an ML model of the study of adsorption in HSE06+D4 (starting from r²SCAN's structures) gives the (2 0 -1) surface plane of monoclinic Ag3CaIn2 [C2/m] a HSE06-D4 adsorption energy of CO of -0.68 eV.

an ML model of the study of adsorption in HSE06 (starting from r²SCAN's structures) gives the (0 0 1) surface plane of orthorhombic FePt3Tc2 [Cmmm] a CO adsorption energy (HSE06) of -1.85 eV.

ML-r²SCAN gives the (10-10) surface plane of hexagonal Pt3RhSc2 [P6_3/mmc] a r²SCAN ΔE_ads(N) of -1.00 eV.

ML-r²SCAN predicts that the (111) surface of WPt15Sn4 [P4/mmm] has a r²SCAN ΔE_ads(F) of -1.12 eV.

ML-RPBE predicts that the (11-20) surface plane of rhombohedral Ba4O6Po [R-3c] has an E_ad of H using RPBE of -0.23 eV.

ML-RPBE predicts that the (01-12) surface plane of rhombohedral BePt [R-3m] has a ΔE_COOH* (RPBE) of -0.88 eV.

an ML model of the study of adsorption in HSE06 (starting from r²SCAN's structures) predicts that the (1 0 2) surface plane of tetragonal Hg6Ni4Sc3Y3 [P4mm] has an O adsorption energy (HSE06) of -2.20 eV.

ML-RPBE predicts that the (1 3 0) surface plane of orthorhombic AlCa3Si3 [Imm2] has an E_ad of N using RPBE of -0.88 eV.

ML-RPBE gives the (1 1 2) surface plane of orthorhombic B3BeTa3 [Cmcm] an E_ad of H using RPBE of -0.82 eV.

ML-r²SCAN gives the (11-1) surface of InMo6S8 [P-1] a r²SCAN ΔE_ads(H) of 0.07 eV.

ML-r²SCAN gives the (1 0 0) surface plane of orthorhombic B2MnW [Amm2] an OH adsorption energy using the regularized-restored SCAN (r²SCAN) functional of -1.08 eV.

ML-RPBE predicts that the (0 1 0) surface plane of orthorhombic PdSn7Ti3 [Pmm2] has an E_ad of N using RPBE of -0.95 eV.

an ML model of the study of adsorption in HSE06 (starting from r²SCAN+rVV10's structures) gives the (111) surface of ZrSiAs [P4/nmm] an O adsorption energy (HSE06) of -0.96 eV.

ML-r²SCAN predicts that the (11-20) surface plane of rhombohedral Ga15Mg3Pd11Sr3 [R-3] has a r²SCAN ΔE_ads(C) of 3.37 eV.

ML-RPBE gives the (21-31) surface plane of hexagonal B2La [P6/mmm] an E_ad of H using RPBE of -0.85 eV.

ML-RPBE predicts that the (1 0 0) surface plane of tetragonal Co2S5TaV [I4/mcm] has an E_ad of H using RPBE of 0.11 eV.